Estimates for ideal, clean interfaces

Calculations on NiGe(101)/Pt$_{2}$Si$_{3}$(0001) with ML-predicted r2SCAN+rVV10 yield a separation work of 2.61 J m⁻². With ML-predicted r2SCAN+rVV10, we obtain for Fm-3m TaN(100) on C2/m Nb6C5(021) a separation work of 2.75 J m⁻². With ML-predicted r2SCAN+rVV10, we obtain for Ta$_{2}$Se(001)/Li(100) a separation work of 1.04 J m⁻². With ML-predicted r2SCAN+rVV10, we obtain for I41/amd ThCl4(001) on Fm-3m SrO(100) a separation work of 0.77 J m⁻². With ML-predicted r2SCAN+rVV10, we obtain for ZrN(100)/Ag(100) a separation work of 1.65 J m⁻². With ML-predicted r2SCAN+rVV10, we obtain for MgBe$_{2}$N$_{2}$(10$\bar{1}$1)/TlInTe$_{2}$(110) a separation work of 0.38 J m⁻². Calculations on the Na$_{2}$O(110) (antifluorite structure)/Hf(0001) interface with ML-predicted r2SCAN+rVV10 (remark: this method failed a lab check: a work of adhesion's change between two substrates) yield an ideal work of separation (W$_{sep}$) of 1.98 J m⁻². With ML-predicted r2SCAN+rVV10, we obtain for the B-terminated ScB$_{2}$(11$\bar{2}$1) (aluminium diboride structure)/Fe(110) interface (remark: this method has passed no lab check, and failed one on pairs that react) an ideal work of separation (W$_{sep}$) of 4.66 J m⁻². Calculations on Ag$_{2}$BaSnS$_{4}$(001)/Ca$_{3}$BiN(100) with ML-predicted r2SCAN+rVV10 yield a separation work of 1.15 J m⁻². With ML-predicted r2SCAN+rVV10, we obtain for YGe(010)/Y$_{2}$Si$_{2}$O$_{7}$(110) (remark: this method failed a lab check: work of separation) a separation work of 1.16 J m⁻². With ML-predicted r2SCAN+rVV10, we obtain for SrO(100)/Ba$_{2}$HfS$_{4}$(001) a separation work of 0.68 J m⁻². Calculations on RbErO$_{2}$(10$\bar{1}$4)/PbTi$_{3}$O$_{7}$(001) with ML-predicted r2SCAN+rVV10 yield a separation work of 1.59 J m⁻². With ML-predicted r2SCAN+rVV10, we obtain for Ni$_{3}$Ge(111)/PbSe(111) (remark: this method failed a lab check: work of separation) a separation work of 1.05 J m⁻². Calculations on cubic CdSe(110)/triclinic HfZrO$_{4}$(001) [baddeleyite (001)] with ML-predicted r2SCAN+rVV10 yield a separation work of 0.57 J m⁻². With ML-predicted r2SCAN+rVV10, we obtain for TiB(001)/ZnSe$_{2}$(100) (remark: this method failed a lab check: work of separation) a separation work of 3.06 J m⁻². Calculations on Ag(111)/ZrPtGe(101) with ML-predicted r2SCAN+rVV10 yield a separation work of 2.19 J m⁻². Calculations on TaB(111)/RuGa$_{2}$(010) with ML-predicted r2SCAN+rVV10 (remark: this method failed a lab check: work of separation) yield a separation work of 3.44 J m⁻². Calculations on YbHg(110)/LaNi$_{2}$(110) with ML-predicted r2SCAN+rVV10 yield a separation work of 2.38 J m⁻². Calculations on Cu$_{3}$Ge(100)/RuAl(110) with ML-predicted r2SCAN+rVV10 yield a separation work of 3.37 J m⁻². Calculations on FeAs$_{2}$(101)/SnSe(010) (Cmcm) with ML-predicted r2SCAN+rVV10 yield a separation work of 1.2 J m⁻². Calculations on Ti(10$\bar{1}$0)/Ni$_{3}$N(10$\bar{1}$1) with ML-predicted r2SCAN+rVV10 yield a separation work of 5.51 J m⁻². With ML-predicted r2SCAN+rVV10, we obtain for PdP$_{2}$O$_{6}$(010)/Ca$_{4}$As$_{2}$O(101) a separation work of 1.27 J m⁻². Calculations on MnPt(001)/In(110) with ML-predicted r2SCAN+rVV10 yield a separation work of 2.62 J m⁻². With ML-predicted r2SCAN+rVV10, we obtain for Fm-3m Th(111) on R-3m RbNdS2(0001) (remark: this method failed a lab check: work of separation) a separation work of 0.21 J m⁻².